Cs2SnBrI3 (I4mm) was studied in ML-r2SCAN+rVV10, where its electron mass (in the ab plane) equals 0.156 m_e. SrSbPuO6 (P-31c) was studied in ML-r2SCAN, where its electron mass (in the ab plane) equals 19.1 m_e. CrSnTaO6 (P42nm) was studied in ML-r2SCAN+U, where its electron mass (in the ab plane) equals 1.54 m_e. HfTa(AsO4)3 (R3c) was studied in ML-r2SCAN, where its electron mass (in the ab plane) equals 2.47 m_e. KBa3TaO6 (P63) was studied in ML-r2SCAN, where its electron mass (in the ab plane) equals 1.15 m_e. Within ML-r2SCAN, Ag2ZnAs2O7 (P42/mnm) is found to have an electron mass (in the ab plane) of 0.37 m_e. Within ML-r2SCAN, AgBe2AlS4 (I-42m) is found to have an electron mass (in the ab plane) of 0.44 m_e. CeYO2Te (I4mm) was studied in ML-r2SCAN, where its electron mass (in the ab plane) equals 2.01 m_e. K2SrCoV2O8 (P-3) was studied in ML-r2SCAN+U, where its electron mass (in the ab plane) equals 3.2 m_e. Within ML-r2SCAN, YHW2O8 (I-4m2) is found to have an electron mass (in the ab plane) of 1.46 m_e. K3Nb3O6(LaO3)2 (P31m) was studied in ML-r2SCAN, where its electron mass (in the ab plane) equals 0.79 m_e. Within ML-r2SCAN, Rb3(B12H12)I (R-3m) is found to have an electron mass (in the ab plane) of 0.41 m_e. MgInGaSe4 (I-4) was studied in ML-r2SCAN+rVV10, where its electron mass (in the ab plane) equals 0.199 m_e. Within ML-r2SCAN, Tl6CdF8 (R-3) is found to have an electron mass (in the ab plane) of 0.90 m_e. Na2Li10MnB12H51 (P-3m1) was studied in ML-r2SCAN, where its electron mass (in the ab plane) equals 12.6 m_e. Within ML-r2SCAN+rVV10, KPaP2 (R-3m) is found to have an electron mass (in the ab plane) of 6.7 m_e. MgCoCrO4 (P41) was studied in ML-r2SCAN+U, where its electron mass (in the ab plane) equals 1.98 m_e. Cd3MgCl8 (R-3m) was studied in ML-r2SCAN+rVV10, where its electron mass (in the ab plane) equals 0.37 m_e. Within ML-r2SCAN, YAl(AsO4)2 (I-4m2) is found to have an electron mass (in the ab plane) of 0.46 m_e. KAgZnTe2 (I-4m2) was studied in ML-r2SCAN+rVV10, where its electron mass (in the ab plane) equals 0.166 m_e. Within ML-r2SCAN, Ba5Sb4O15 (P-3m1) is found to have an electron mass (in the ab plane) of 0.278 m_e. Li10N3I (P-6m2) was studied in ML-r2SCAN, where its electron mass (in the ab plane) equals 0.43 m_e. Sr3LaNb3O12 (R3m) was studied in ML-r2SCAN, where its electron mass (in the ab plane) equals 1.20 m_e. BaFr2F8 (I422) was studied in ML-r2SCAN, where its electron mass (in the ab plane) equals 24.5 m_e.